Estimated by a model fitted to DFT

ML-r2SCAN+rVV10 gives Fm-3m NiSi2(111)/Fm-3m Al(100) a W_sep of 1.8 J/m^2.

ML-r2SCAN+rVV10 predicts that Ti(0001) on TiSi2(010) (C54 structure) (remark: this method has passed no lab check, and failed one on pairs that react) has a W_sep of 4.2 J/m^2.